Surrogate-model predictions

Ag on Si's site next to interstitial Mn in diamond cubic Si [Fd-3m] was studied in ML-HSE06, where its Eb (energy cost of separating the pair) for Fermi energy at the valence band edge equals 0.92 eV.
Within ML-HSE06, the (V(Si)–H(i)) defect complex in alpha-quartz silicon(IV) oxide [P3_221, #154] is found to have an Eb (energy cost of separating the pair) for neutral pair from neutral constituents of 4.84 eV.
A Sb dopant on a B site paired with a vanadium interstitial defect in c-boron monoarsenide was studied in ML-HSE06, where its Eb (energy cost of separating the pair) for Fermi energy at mid-gap equals 0.17 eV.
The (Ga(Al)–K(Al)) defect complex in alpha-aluminum(III) oxide was studied in ML-HSE06, where its Eb (energy cost of separating the pair) for Fermi energy at the conduction band edge equals -1.09 eV.
Within ML-predicted HSE06, interstitial N next to interstitial Zn in wurtzite ZnO [P63mc] is found to have an Eb (energy cost of separating the pair) for N(i)^{-} + Zn(i)^{2+} -> (N(i)-Zn(i))^{+} of 2.08 eV.
Within ML-HSE06, the (W(Al)–Na(i)) defect complex in aluminium nitride is found to have an Eb (energy cost of separating the pair) for W(Al)^{-} + Na(i)^{+} -> (W(Al)-Na(i))^{0} of 1.24 eV.
A H interstitial defect paired with a vanadium interstitial defect in diamond (carbon) was studied in ML-estimated HSE06, where its Eb (energy cost of separating the pair) for H(i)^{0} + vanadium(i)^{0} -> (H(i)-vanadium(i))^{0} equals 3.4 eV.
Within ML-estimated HSE06, the (F(C)–Be(i)) defect complex in 4H-carborundum is found to have an Eb (energy cost of separating the pair) for F(C)^{0} + Be(i)^{0} -> (F(C)-Be(i))^{0} of 2.18 eV.